Sn3W on amorphous Al2O3 with 2 O/nm² between them; ML-r²SCAN (remark: a learned potential made the glass; this method failed a lab check); metal gate effective work function: 4.5 eV
CrSi$_{3}$ deposited on a-ZrO$_{2}$, interfacial oxygen 7 nm⁻²; ML-r²SCAN (remark: a learned potential made the glass; this method failed a lab check); metal gate effective work function: 4.0 eV
AlFe on amorphous SiO2; ML-r²SCAN (remark: a learned potential made the glass; this method failed a lab check); metal gate effective work function: 3.9 eV
crystalline Zr$_{3}$WC$_{4}$ deposited on a-Al$_{2}$O$_{3}$, interfacial oxygen 2 nm⁻²; ML-r²SCAN (remark: a learned potential made the glass; this method failed a lab check); metal gate effective work function: 4.9 eV
Ir deposited on a-HfSiO$_{4}$; ML-r²SCAN (remark: a learned potential made the glass; this method failed a lab check); metal gate effective work function: 5.1 eV
largely disordered Ru$_{3}$Pb deposited on a-Al$_{2}$O$_{3}$; ML-r²SCAN (remark: a learned potential made the glass; this method failed a lab check); metal gate effective work function: 4.5 eV
La3Ni on amorphous ZrO2 with 4.5 O/nm² between them; ML-r²SCAN (remark: a learned potential made the glass; this method failed a lab check); metal gate effective work function: 3.5 eV
crystalline IrN on amorphous HfO2 with 7 O/nm² between them; ML-r²SCAN (remark: a learned potential made the glass; this method failed a lab check); metal gate effective work function: 5.7 eV
W$_{3}$Ga deposited on a-HfSiO$_{4}$; ML-r²SCAN (remark: a learned potential made the glass; this method failed a lab check); metal gate effective work function: 4.3 eV
crystalline Al$_{3}$Ta deposited on a-HfO$_{2}$, interfacial oxygen 7 nm⁻²; ML-r²SCAN (remark: a learned potential made the glass; this method failed a lab check); metal gate effective work function: 3.5 eV
crystalline Hf$_{3}$ZrC$_{4}$ deposited on a-HfSiO$_{4}$, interfacial oxygen 7 nm⁻²; ML-r²SCAN (remark: a learned potential made the glass; this method failed a lab check); metal gate effective work function: 4.0 eV
crystalline HfBi deposited on a-HfO$_{2}$; ML-r²SCAN (remark: a learned potential made the glass; this method failed a lab check); metal gate effective work function: 3.6 eV
Lu$_{3}$Y deposited on a-HfSiO$_{4}$; ML-r²SCAN (remark: a learned potential made the glass; this method failed a lab check); metal gate effective work function: 3.7 eV
Lu3Ru on amorphous HfSiO4; ML-r²SCAN (remark: a learned potential made the glass; this method failed a lab check); metal gate effective work function: 3.7 eV
Au3Ru on amorphous HfO2; ML-r²SCAN (remark: a learned potential made the glass; this method failed a lab check); metal gate effective work function: 4.8 eV
largely disordered Zr$_{3}$N deposited on a-ZrO$_{2}$, interfacial oxygen 2 nm⁻²; ML-r²SCAN (remark: a learned potential made the glass; this method failed a lab check); metal gate effective work function: 3.6 eV
BeHf deposited on a-ZrO$_{2}$, interfacial oxygen 7 nm⁻²; ML-r²SCAN (remark: a learned potential made the glass; this method failed a lab check); metal gate effective work function: 3.6 eV
crystalline Zr$_{3}$NbC$_{4}$ deposited on a-Al$_{2}$O$_{3}$; ML-r²SCAN (remark: a learned potential made the glass; this method failed a lab check); metal gate effective work function: 4.1 eV
crystalline Zr$_{3}$Mg deposited on a-ZrO$_{2}$; ML-r²SCAN (remark: a learned potential made the glass; this method failed a lab check); metal gate effective work function: 3.6 eV
Al$_{3}$Re deposited on a-ZrO$_{2}$; ML-r²SCAN (remark: a learned potential made the glass; this method failed a lab check); metal gate effective work function: 3.7 eV
crystalline Re3TlN4 on amorphous ZrO2; ML-r²SCAN (remark: a learned potential made the glass; this method failed a lab check); metal gate effective work function: 4.2 eV
Pb$_{3}$Au deposited on a-HfSiO$_{4}$, interfacial oxygen 7 nm⁻²; ML-r²SCAN (remark: a learned potential made the glass; this method failed a lab check); metal gate effective work function: 5.0 eV
largely disordered Au$_{3}$Al deposited on a-Al$_{2}$O$_{3}$, interfacial oxygen 2 nm⁻²; ML-r²SCAN (remark: a learned potential made the glass; this method failed a lab check); metal gate effective work function: 5.0 eV
Ca3Zn on amorphous HfO2; ML-r²SCAN (remark: a learned potential made the glass; this method failed a lab check); metal gate effective work function: 3.2 eV
largely disordered Y$_{3}$Rh deposited on a-HfO$_{2}$; ML-r²SCAN (remark: a learned potential made the glass; this method failed a lab check); metal gate effective work function: 3.3 eV
ReY deposited on a-HfO$_{2}$, interfacial oxygen 2 nm⁻²; ML-r²SCAN (remark: a learned potential made the glass; this method failed a lab check); metal gate effective work function: 3.3 eV
NiPd on amorphous HfSiO4; ML-r²SCAN (remark: a learned potential made the glass; this method failed a lab check); metal gate effective work function: 4.9 eV
crystalline HfTaC$_{2}$ deposited on a-ZrO$_{2}$; ML-r²SCAN (remark: a learned potential made the glass; this method failed a lab check); metal gate effective work function: 3.8 eV
largely disordered IrPd on amorphous HfO2; ML-r²SCAN (remark: a learned potential made the glass; this method failed a lab check); metal gate effective work function: 5.0 eV
crystalline Ag3NbC4 on amorphous HfO2 with 7 O/nm² between them; ML-r²SCAN (remark: a learned potential made the glass; this method failed a lab check); metal gate effective work function: 4.7 eV
HfW deposited on a-ZrO$_{2}$; ML-r²SCAN (remark: a learned potential made the glass; this method failed a lab check); metal gate effective work function: 3.7 eV
TiV deposited on a-Al$_{2}$O$_{3}$; ML-r²SCAN (remark: a learned potential made the glass; this method failed a lab check); metal gate effective work function: 3.7 eV